Machine-learning estimates, not calculations

rutile tin(IV) oxide [P42/mnm], interstitial S (S_{i}) diffusion, 2- charge state
functional: surrogate r2SCAN
migration barrier: 0.55 eV

monoclinic zirconium(IV) oxide [P21/c], vacancy-mediated Ca diffusion on the Zr sublattice, 6- charge state
functional: surrogate r2SCAN
migration barrier: 2.51 eV